Approximate values from a learned model for real and hypothetical materials (not calculations):

ML-DFT (r2SCAN) run on orthorhombic VO3Rh4 (Pmmm, orthorhombic) finished: bulk-to-shear modulus ratio = 2.5
ML-DFT (r2SCAN) run on orthorhombic Ba2PtIrN2 (Pmmm, orthorhombic) finished: bulk-to-shear modulus ratio = 2.2
ML-DFT (r2SCAN) run on orthorhombic BaMg3Zr3Al2Au4 (Pnma, orthorhombic) finished: bulk-to-shear modulus ratio = 2.2
ML-DFT (r2SCAN) run on SrPdSn (Imma) finished: bulk-to-shear modulus ratio = 2.2
ML-DFT (r2SCAN) run on rhombohedral Ho4Ir3 (R-3m, rhombohedral) finished: bulk-to-shear modulus ratio = 2.5
ML-DFT (r2SCAN) run on tetragonal BaPtTeO6 (P4/nmm, tetragonal) finished: bulk-to-shear modulus ratio = 2.6
ML-DFT (r2SCAN) run on orthorhombic BaSi6ON8 (Imm2, orthorhombic) finished: bulk-to-shear modulus ratio = 1.6
ML-DFT (r2SCAN) run on monoclinic Lu4Ta6Cd8O29 (C2/m, monoclinic) finished: bulk-to-shear modulus ratio = 2.3
ML-r2SCAN+U run on triclinic Sc2Cd(SO4)2(TeO3)2 (P-1, triclinic) finished: bulk-to-shear modulus ratio = 1.6
ML-DFT (r2SCAN) run on orthorhombic Y3CrGa2Fe10B4 (Cmmm, orthorhombic) finished: bulk-to-shear modulus ratio = 1.9
ML-r2SCAN+rVV10 run on orthorhombic Ta(CN2)N (Pmn21, orthorhombic) finished: bulk-to-shear modulus ratio = 2.3
ML-r2SCAN+rVV10 run on orthorhombic SrTeSe3 (Pnma, orthorhombic) finished: bulk-to-shear modulus ratio = 1.9
ML-DFT (r2SCAN) run on Sr6Au2Ag (P-31m) finished: bulk-to-shear modulus ratio = 2.3
ML-r2SCAN+rVV10 run on triclinic Na3Fe(NH3)(CN)5·7H2O (P-1, triclinic) finished: bulk-to-shear modulus ratio = 2.5
ML-DFT (r2SCAN) run on tetragonal K3SnO6 (I41/acd, tetragonal) finished: bulk-to-shear modulus ratio = 2.2
ML-DFT (r2SCAN) run on ScNi4As2 (P42/mnm) finished: bulk-to-shear modulus ratio = 2.6